Ca3S2Se in Immm
functional: ML-r2SCAN+rVV10
zero point energy: 34.6 meV/atom

Sr2BeAs2 in Ibam
functional: ML-r2SCAN+rVV10
zero point energy: 33.4 meV/atom

HfBr4 in P2/c
functional: ML-r2SCAN+rVV10
zero point energy: 21.3 meV/atom

Mg26ZnS27 in F-43m
functional: ML-r2SCAN+rVV10
zero point energy: 46.3 meV/atom

Cu2ZnSrSeS3 in P1
functional: ML-DFT-r2SCAN
zero point energy: 31.6 meV/atom

Zn4Se3O4F in P1
functional: ML-DFT-r2SCAN
zero point energy: 47.6 meV/atom

Y3SeS2 in P-3m1
functional: ML-r2SCAN+rVV10
zero point energy: 32.4 meV/atom

Sr2ZnIrO6 in Fm-3m
functional: ML-DFT-r2SCAN
zero point energy: 55.8 meV/atom

Sr2Li2S3 in C2/m
functional: ML-DFT-r2SCAN
zero point energy: 40.0 meV/atom

PdHf2O6 in C2/c
functional: ML-DFT-r2SCAN
zero point energy: 69.8 meV/atom

praseodymium oxysulfide in P-3m1
functional: ML-DFT-r2SCAN
zero point energy: 47.2 meV/atom

Cd5Ta4O15 in P-3m1
functional: ML-DFT-r2SCAN
zero point energy: 59.1 meV/atom

Ag2Zn9In in R-3m
functional: ML-DFT-r2SCAN
zero point energy: 21.3 meV/atom

CdY4As4O in R3m
functional: ML-r2SCAN+rVV10
zero point energy: 30.9 meV/atom

YCuAl4Ge2 in R-3m
functional: ML-DFT-r2SCAN
zero point energy: 39.5 meV/atom

Rb3OBr in Pnma
functional: ML-r2SCAN+rVV10
zero point energy: 19.1 meV/atom

TaCoSi in Pnma
functional: ML-DFT-r2SCAN
zero point energy: 47.9 meV/atom

Na3PaSe4 in Cmmm
functional: ML-r2SCAN+rVV10
zero point energy: 24.3 meV/atom

potassium metaborate in C2/c
functional: ML-DFT-r2SCAN
zero point energy: 95 meV/atom

KV2O5 in P21/c
functional: ML-DFT-r2SCAN
zero point energy: 70.2 meV/atom

Ti2GaS in P2/m
functional: ML-DFT-r2SCAN
zero point energy: 42.6 meV/atom

FeTiB2O6 in C2/c
functional: ML-r2SCAN+U
zero point energy: 100 meV/atom

BaMg5Te6 in C2/m
functional: ML-r2SCAN+rVV10
zero point energy: 22.9 meV/atom

LaCo2 in I4/mcm
functional: ML-DFT-r2SCAN
zero point energy: 24.1 meV/atom

MoPtSeS3 in C2/m
functional: ML-r2SCAN+rVV10
zero point energy: 44.5 meV/atom

KCeS2 in R-3m
functional: ML-r2SCAN+rVV10
zero point energy: 29.9 meV/atom

Fe3Si2Ge4O15 in P63/mmc
functional: ML-DFT-r2SCAN
zero point energy: 81 meV/atom

Ag3BiSr2Al6 in C2/m
functional: ML-DFT-r2SCAN
zero point energy: 29.0 meV/atom

ZnBeO2 in Cm
functional: ML-DFT-r2SCAN
zero point energy: 86 meV/atom

colquiriite-type LiCaNiF6
functional: ML-r2SCAN+U
zero point energy: 53.3 meV/atom

Y2Hf2O5S2 in I4/mmm
functional: ML-DFT-r2SCAN
zero point energy: 56.5 meV/atom